These calculated values have been blurred a little, so none is exact.

If approximate PBE0 is used for a defect pair of an oxygen self-interstitial and titanium on the gallium site in beta-gallia (C2/m), the resulting transition level (1-/1+) above Ev is 3.1 eV.
The value we adopt for the approximate r²SCAN E(Si site, 7th Si atomic layer) − E(main interface site) of N in place of Si at the interface of GaP on Si(001) (1.69×10¹⁴ per cm²) (remark: another sort of site lies lower) is 0.59 eV.
With approximate HSE, the metastable double donor level (1+/2+) below Ec for a defect pair of nitrogen on the oxygen site and copper on the zinc site in wurtzite zinc monoxide is 1.6 eV.
[approximate HSE06 + spin-orbit coupling] The segregation energy relative to the bulk for Sb in a void of the film (site 1, with 3 Ti and 5 Ge as neighbours) at a contact of amorphous Ti0.50Ge0.50 on Ge, sample 1 is -1.05 eV.
With the approximate HSE functional, the metastable double donor level (1+/2+) below Ec for a defect pair of a vacancy on the nitrogen sublattice and boron on the silicon site in sinoite (disilicon dinitride oxide) (remark: B_Si–v_N(+2) can rearrange into a lower defect; B_Si–v_N can rearrange into a lower defect) works out to 4.7 eV.
Q: What is the approximate r²SCAN+rVV10 with HSE06 band edges VBM of LaN relative to AgTcO4 for Fm-3m LaN(100) on I41/a AgTcO4(001)? A: 1.98 eV.
Question: For Al on Hf's site next to N on O's site in HfO2 (Pca21), what is the double acceptor level (2-/1-) below Ec in approximate HSE? Answer: 3.45 eV.
Approximate r²SCAN maximum E_saddle among steps that move the dopant for migration of the W_{Hf}–V_{Hf} pair in polar orthorhombic hafnium dioxide (Pca21, 2- charge state): 3.3 eV.
If approximate HSE is used for a vacancy of O next to a vacancy of O in alpha-quartz GeO2 (P3121), the resulting pair binding energy (neutral defects, positive means attraction) is about 0.28 eV.
Approximate HSE pair binding energy (neutral defects, positive means attraction) for a defect pair of germanium on the aluminum site and gallium on the aluminum site in alpha-aluminium oxide (R-3c): -0.04 eV.
Note on Sc in place of Al or Ga at the interface of Al0.5Ga0.5As on GaAs(001) (1.56×10¹⁴ per cm²): E(dopant in Al0.5Ga0.5As) − E(dopant in GaAs) with approximate HSE is about -0.14 eV.
The short answer is that the approximate HSE acceptor level (1-/0) below Ec for a defect pair of carbon on the sulfur site and carbon on the sulfur site in 2H-tungsten(IV) sulfide is 1.3 eV.
The table lists the approximate HSE change in the band offsets of GaAs relative to Ge for Se_Ge at the GaAs/Ge(110) heterointerface (impurity sheet density 1.46×10¹⁴ cm⁻²) as about 0.41 eV.
In the case of a film of YGa on GaN(0001) (remark: this method failed its lab check), the Schottky barrier Φn from approximate r²SCAN with HSE06 band edges is about 0.99 eV.
Turning to a defect pair of carbon on the aluminum site and carbon on the aluminum site in alpha-aluminium oxide (R-3c) (remark: the host may rearrange around C_Al–C_Al(0); C_Al–C_Al(0) may not be converged), the approximate HSE pair binding energy (neutral defects, positive means attraction) amounts to about 6.02 eV.
If approximate r²SCAN is used for interstitial lithium diffusion in tetragonal strontium titanium oxide (I4/mcm, 1+ charge state), the resulting 3D migration energy barrier Em is 0.28 eV.
The entry for the In0.625Ga0.375As0.9375P0.0625–InxGa1−xAs (x = 0.375) heterointerface, (001) orientation, at the in-plane lattice constant of InP records the approximate HSE06 + spin-orbit coupling CBM of In0.375Ga0.625As relative to In0.625Ga0.375As0.9375P0.0625 as -0.04 eV.
